| Crystal | Symmetry | Functional | Remark | Result |
|---|---|---|---|---|
| KSi3P2 | C2/m | ML-r²SCAN+rVV10 | - | estimated band gap Eg 1.0 eV |
| amorphous silicon gallium sodium oxide (Ga/(Si+Ga+Na) = 0.28, Na/(Si+Ga+Na) = 0.23) | - | ML-r²SCAN+rVV10 | a learned potential made the glass | formation energy -2.6 eV atom⁻¹ |